Formula	Symmetry	Case	Functional	Remark	Result
HfTiSe4	No. 12	-	ML-r2SCAN+rVV10	-	modulus of elasticity in shear 25.4 GPa
P4/nmm SmSF(001) on C2/c BiVO4(010)	-	-	ML-r2SCAN+rVV10	this method failed a lab check	work of separation per unit area 1.15 J/m2
Ac6Al6Ga5Rh3O30	No. 14	(21-1) slab	ML-r2SCAN	-	E_vac − E_VBM 4.87 eV
non-crystalline B18C8Co38Fe36	-	-	ML-r2SCAN	a learned potential made the glass; the modulus is about 15% above a fully relaxed glass's	E 184 GPa
YSi2(001) [I41/amd] on LaP(100) [Fm-3m]	-	-	ML-r2SCAN+rVV10 with HSE06 band edges	this method failed a lab check	φBn -0.41 eV
I-4 Ti3Ge(110) on P4/nmm LaOF(100)	-	-	ML-r2SCAN+rVV10	this method failed a lab check	work of separation per unit area 1.61 J/m2
GaAs1−xPx (x = 0.25)/AlxGa1−xAs (x = 0.1875) heterojunction, coherently strained to (001)-oriented In0.625Al0.375As	-	-	ML-HSE06 + spin-orbit coupling	this method failed a lab check	VBO (first layer − the second layer) 0.07 eV
crystalline TaAlN2 on amorphous HfO2 with 4.5 O/nm² between them	-	-	ML-r2SCAN	a learned potential made the glass; this method failed a lab check	effective work function 4.12 eV
KGeH3	Pnma	(210) surface	ML-r2SCAN	-	E_vac − E_VBM 4.60 eV
Sr3Pd3Ga8	No. 71	(112) slab	ML-r2SCAN	-	DFT-r2SCAN adsorption energy of atomic oxygen -1.23 eV
PbSe(100) [Fm-3m] deposited on PrSF(001) [P4/nmm]	-	-	ML-r2SCAN+rVV10 with HSE06 band edges	4f levels left out	VBO (film − the substrate) 1.93 eV
Sn16Te15Br	R32	-	ML-PBEsol	-	modulus of elasticity in shear 19.6 GPa
Sc2RuAl	Fm-3m	(110) surface	ML-r2SCAN	-	DFT-r2SCAN adsorption energy of atomic hydrogen -1.20 eV
ZrRh2C2	P-3m1	-	ML-r2SCAN	-	ρ(300 K) 27.1 micro-ohm cm
monolayer InSe on Ru(10-10)	-	-	ML-r2SCAN+rVV10	-	work of adhesion W_adh for rigid separation 3.72 J/m2
Hg0.3125Zn0.6875Se0.375Te0.625/Hg0.125Zn0.375Mg0.5S0.125Te0.875 on CdTe(110)	-	-	ML-HSE06 + spin-orbit coupling	this method failed a lab check	VBO (first layer − the second layer) 0.36 eV
CsF(100) [Fm-3m] deposited on BaNiO3(10-10) [P63/mmc], fit 2	-	-	ML-r2SCAN+rVV10 with HSE06 band edges	-	VBO (film − the substrate) -1.67 eV
Ti6Fe12Cu6Ga14Ge	No. 200	-	ML-r2SCAN	-	bulk modulus 128 GPa
NaTaxNb1−xO3 (x = 0.25)/BaTiO3 heterojunction, coherently strained to (001)-oriented SrTiO3	-	-	an ML model of a dielectric-dependent hybrid + spin-orbit coupling	this method failed a lab check	CBO (second layer − the first layer) 0.10 eV
film of a-Hf2Tm2O7 on monolayer MoS2	-	-	ML-r2SCAN with hybrid band edges	a learned potential made the glass; this method failed a lab check; 4f levels left out	conduction-band offset ΔEc (barrier for electrons) 3.02 eV
Lu15InO16Se8	P1	-	ML-r2SCAN	-	high-frequency dielectric constant ε∞ (r2SCAN) 5.55
Mg6GeAsO2	No. 225	-	ML-r2SCAN	-	modulus of elasticity in shear 45.4 GPa
InAs/MgSe1−xTex (x = 0.5625) heterojunction, coherently strained to (001)-oriented GaSb	-	-	ML-HSE06 + spin-orbit coupling	this method failed a lab check	VBO (first layer − the second layer) 0.91 eV
PbTiO3/LaScO3 heterojunction, coherently strained to (001)-oriented KNbO3	-	-	an ML model of a dielectric-dependent hybrid + spin-orbit coupling	this method failed a lab check	VBO (first layer − the second layer) 1.05 eV